Provenance: each value below was estimated by a machine-learned model emulating the named method, and none was calculated or measured. Some random noise has been added.

Based on ML-HSE06, the association energy for neutral pair from neutral constituents (positive means attraction) for Ru on Ge's site next to interstitial vanadium in diamond-cubic Ge (Fd-3m) is estimated at 2.22 eV.
Modelling a vacancy decorated with two S on adjacent substitutional sites in diamond-cubic germanium (Fd-3m) with Mn at an interstitial site attached with ML-HSE06, one finds that the interstitial binding energy (relative to the existing neutral cluster and a distant neutral interstitial, positive if bound) is 3.14 eV.
Turning to Bi on Ge's site next to interstitial S in zinc-blende SiGe (F-43m, an ordered alloy), the ML-HSE06 complex binding energy (neutral pair from neutral constituents, positive if bound) amounts to 0.73 eV.
According to ML-HSE06, the complex binding energy (positive if bound) for neutral defects for the Au–Fe complex (Au<sub>Ge</sub>–Fe<sub>Ge</sub>) in Ge equals about 0.7 eV.
Next is silicon (Si) containing an extra B atom between lattice sites attached to a vacancy whose nearest neighbours include four Mg, where ML-HSE06 puts the interstitial binding energy (relative to the existing neutral cluster and a distant neutral interstitial, positive if bound) at 3.8 eV.
With the ML-HSE06 functional, the binding energy (positive if they attract) (between neutral defects) for the complex formed by an interstitial titanium atom and a substitutional cadmium atom (Ti_{i}–Cd_{Si}) in Si-I works out to 1.82 eV.
At the ML-HSE06 level, the complex binding energy for neutral defects (energy cost of separating the pair) for substitutional calcium adjacent to substitutional strontium in germanium is 2.2 eV.
Note that the ML-HSE06 E_b for neutral pair from neutral constituents (> 0 is attractive) for Ag on Si's site next to Au on Ge's site in zinc-blende SiGe (F-43m, an ordered alloy) is about 0.7 eV.
Applied to a vacancy whose nearest neighbours include two Bi in diamond cubic silicon (No. 227) with an interstitial W atom attached (remark: all defects neutral), ML-HSE06 gives the interstitial trapping energy as about 2.05 eV.
Turning to the Ga_{Si}–La_{Ge} pair in zinc blende Si0.5Ge0.5 (atomically ordered alloy), the ML-HSE06 E_bind for neutral pair from neutral constituents (positive if bound) amounts to 0.6 eV.
For interstitial Al next to interstitial Hf in diamond cubic Si (Fd-3m), the binding energy (positive if they attract) (between neutral defects) at the ML-HSE06 level of theory is about 1.5 eV.
Based on ML-HSE06, the pairing energy (positive = bound) for neutral pair from neutral constituents for Be on Ge's site next to Ta on Ge's site in zinc-blende SiGe (F-43m, an ordered alloy) is estimated at 1.04 eV.
System: a substitutional beryllium atom adjacent to a substitutional oxygen atom in α-Ge; functional: ML-HSE06; E_b for neutral pair from neutral constituents (energy cost of separating the pair): 1.3 eV.
For reference, the ML-HSE06 binding energy E_b (energy cost of separating the pair) for neutral pair from neutral constituents for Ag on Si's site next to Ru on Ge's site in zinc-blende SiGe (F-43m, an ordered alloy) is 0.3 eV.
For the binding energy (positive if they attract) (between neutral defects) for substitutional tungsten complexed with substitutional magnesium in silicon-I, the ML-HSE06 value is about 1.57 eV.
The association energy (isolated defects minus complex) for neutral defects obtained with ML-HSE06 for P on Ge's site next to Ta on Ge's site in zinc-blende SiGe (F-43m, an ordered alloy) is about 0.3 eV.
The binding energy (positive if they attract) (between neutral defects) that ML-HSE06 assigns to a pair made of interstitial Co and a Ge vacancy defect in zinc-blende GeSi (compositionally ordered alloy) is 3.71 eV.
